* film of Be3Ir on a-Al2O3, interfacial oxygen 2 nm⁻²: ML-DFT-r2SCAN (remark: a learned potential made the glass) unrelaxed work of separation 3.3 J/m²